Machine-learning estimates, not calculations

Q: What does surrogate r²SCAN+rVV10 give for Im-3m W(110) on Pnma PtSi(100)?
A: The work of interfacial separation is 4.19 J/m2.

Task: estimate the surrogate r²SCAN+rVV10 result for an AlB2(10-11)/ZnCr2O4(110) stack (remark: this method failed a lab check: work of separation).
Answer: work of interfacial separation 2.27 J/m2

Q: What does surrogate r²SCAN+rVV10 give for Pm-3m YB6(110) on C2/m Nb2Se(001)?
A: The work of interfacial separation is 1.41 J/m2.

Task: estimate the surrogate r²SCAN+rVV10 result for a Ti2AlN(10-10)/BaZnO2(10-10) stack (remark: this method failed a lab check: work of separation).
Answer: work of interfacial separation 2.08 J/m2

Task: estimate the surrogate r²SCAN+rVV10 result for an α-W(100)/IrSi(010) stack.
Answer: work of interfacial separation 4.64 J/m2

Task: estimate the surrogate r²SCAN+rVV10 result for a NiCl2(0001)/KZnF3(100) stack.
Answer: work of interfacial separation 0.36 J/m2

Q: What does surrogate r²SCAN+rVV10 give for a NaBr(110)/InSb(110) stack?
A: The work of interfacial separation is 0.19 J/m2.

Q: What does surrogate r²SCAN+rVV10 give for a MoB(001)/SrHg(100) stack?
A: The work of interfacial separation is 2.25 J/m2.

Q: What does surrogate r²SCAN+rVV10 give for an YMg(100)/YRh2(111) stack?
A: The work of interfacial separation is 3.12 J/m2.

Q: What does surrogate r²SCAN+rVV10 give for a CsCuO(100)/Ca3BiN(100) stack?
A: The work of interfacial separation is 0.94 J/m2.

Task: estimate the surrogate r²SCAN+rVV10 result for a ScSe(100)/Mo3Si(100) stack.
Answer: work of interfacial separation 2.07 J/m2

Task: estimate the surrogate r²SCAN+rVV10 result for a Hf(0001)/AuSn4(010) stack.
Answer: work of interfacial separation 2.94 J/m2

Task: estimate the surrogate r²SCAN+rVV10 result for Im-3m Li(111) on P63/mmc Mo2GaC(0001).
Answer: work of interfacial separation 2.57 J/m2

Task: estimate the surrogate r²SCAN+rVV10 result for a Cu3Al(001)/hexagonal GaN(11-20) stack (remark: this method failed a lab check: work of separation).
Answer: work of interfacial separation 1.7 J/m2

Task: estimate the surrogate r²SCAN+rVV10 result for P-31m Ta2N(10-10) on R-3m AgScO2(01-12) (remark: this method failed a lab check: work of separation).
Answer: work of interfacial separation 2.53 J/m2

Q: What does surrogate r²SCAN+rVV10 give for P4/mmm CoPt(001) on Im-3m Ta(110)?
A: The work of interfacial separation is 6 J/m2.

Task: estimate the surrogate r²SCAN+rVV10 result for a Nb2Se3(10-1)/NbC(100) stack.
Answer: work of interfacial separation 0.86 J/m2

Q: What does surrogate r²SCAN+rVV10 give for a film of Ca(001) on TiB(210) (remark: this method has passed no lab check, and failed one on pairs that react)?
A: The work of separation (WoS) is 2.04 J/m2.

Q: What does surrogate r²SCAN+rVV10 give for a RuO2(101)/Sb(0001) stack?
A: The work of interfacial separation is 0.66 J/m2.

Task: estimate the surrogate r²SCAN+rVV10 result for a RbErO2(10-14)/trigonal La2O3(0001) stack.
Answer: work of interfacial separation 1 J/m2

Q: What does surrogate r²SCAN+rVV10 give for a ThRh3(111)/Na3P(10-10) stack (remark: this method failed a lab check: work of separation)?
A: The work of interfacial separation is 1.43 J/m2.

Q: What does surrogate r²SCAN+rVV10 give for a PbBrF(001)/Si(110) stack?
A: The work of interfacial separation is 0.38 J/m2.

Task: estimate the surrogate r²SCAN+rVV10 result for a ThOTe(001)/tetragonal GeO2(100) stack.
Answer: work of interfacial separation 0.25 J/m2

Task: estimate the surrogate r²SCAN+rVV10 result for an Ir(111)/TmTl(111) stack.
Answer: work of interfacial separation 3.57 J/m2